Estimated by a model fitted to DFT

compound; system; theory; remark; result
Si (elemental silicon); Te–Fe complex (Te_Si–Fe_i); ML-predicted HSE06; shallow levels aren't counted; transition level below conduction band (+2/+1) 0.58 eV
baddeleyite-type hafnium(IV) oxide; N–K complex (N_O–K_i); ML-HSE06; -; binding energy (positive if they attract) (N_O(+1) + K_i(+1) → N_O–K_i(+2)) 0.07 eV
4H-carborundum; C–Na complex (C_i–Na_i); estimated HSE06; shallow levels aren't counted; transition level above valence band (+1/0) 1.76 eV